Estimates, from a fitted model

For each compound: ML-estimated zero-frequency dielectric constant; ML-estimated total thermal conductivity [W/m·K]; ML-estimated coefficient of thermal expansion [ppm/°C]; ML-estimated volume modulus [gigapascals]; ML-estimated atomic volume Ω [Å³]
Hf1 La2 O2 S3 is 22.6 2.40 12 88 19.42
As2 Gd1 Mn3 Sb1 is 21.4 2.03 15 59 20.7
K3NaP2O7 is 6.5 1.22 25 39.6 14.94
Ba1 O6 Ta2 (No. 60) is 41.1 2.50 7.4 124 13.80
Ba2BeGe2O7 is 8.8 2.56 10 91 15.11
Pb0.93Cd0.07F2 is 30.9 0.85 26 59 16.89
Sr2Cu(IO4)2 is 8.7 1.48 16 55 16.00
Cu0.4Ni0.6O is 11.4 8.0 11 143 9.56